Estimates from a network trained on simulations for possibly hypothetical materials.

ML-DFT (r2SCAN) run on SrZr12Ni4Sn4Sb4 (P1) (remark: probably metallic, and in good metals electrons carry most of the heat) finished: minimum lattice thermal conductivity = 0.741 W/(m K)
ML-r2SCAN+rVV10 run on ZrScTa2Al2Se6 (No. 194) (remark: probably metallic, and in good metals electrons carry most of the heat) finished: minimum lattice thermal conductivity = 0.806 W/(m K)
ML-DFT (r2SCAN) run on YPd2GeSi (No. 107) (remark: probably metallic, and in good metals electrons carry most of the heat) finished: minimum lattice thermal conductivity = 0.85 W/(m K)
ML-DFT (r2SCAN) run on Rh3Al2Sn (No. 123) (remark: probably metallic, and in good metals electrons carry most of the heat) finished: minimum lattice thermal conductivity = 1.07 W/(m K)
ML-r2SCAN+U run on TiV2O6 (No. 1) finished: minimum lattice thermal conductivity = 1.78 W/(m K)
ML-r2SCAN+rVV10 run on BaCaMgSbAs (Cmc21) finished: minimum lattice thermal conductivity = 0.515 W/(m K)
ML-DFT (r2SCAN) run on Ti7NiAg64 (No. 69) (remark: probably metallic, and in good metals electrons carry most of the heat) finished: minimum lattice thermal conductivity = 0.634 W/(m K)
ML-DFT (r2SCAN) run on Nb2P (No. 84) (remark: probably metallic, and in good metals electrons carry most of the heat) finished: minimum lattice thermal conductivity = 1.26 W/(m K)
ML-DFT (r2SCAN) run on ZrPd5P (P4/mmm) (remark: probably metallic, and in good metals electrons carry most of the heat) finished: minimum lattice thermal conductivity = 0.87 W/(m K)
ML-DFT (r2SCAN) run on SrYSc4Zn2Ru4 (No. 174) (remark: probably metallic, and in good metals electrons carry most of the heat) finished: minimum lattice thermal conductivity = 0.685 W/(m K)
ML-DFT (r2SCAN) run on Ba5Li3In9GaAu2 (No. 59) (remark: probably metallic, and in good metals electrons carry most of the heat) finished: minimum lattice thermal conductivity = 0.396 W/(m K)
ML-DFT (r2SCAN) run on TaAl5CoCu2B4 (No. 47) (remark: probably metallic, and in good metals electrons carry most of the heat) finished: minimum lattice thermal conductivity = 1.81 W/(m K)